Surrogate-model predictions

m-hafnium dioxide, calcium substitutional on hafnium neighboring a lithium substitutional on hafnium by estimated DFT-HSE06 -> association energy for Ca_Hf[0] + Li_Hf[0] -> (Ca_Hf–Li_Hf)[0] (energy cost of separating the pair) 1.25 eV
rutile germanium oxide (P4_2/mnm, tetragonal), fluorine substitutional on oxygen neighboring a strontium substitutional on germanium by ML-DFT-HSE06 -> association energy for neutral defects (energy cost of separating the pair) 3.99 eV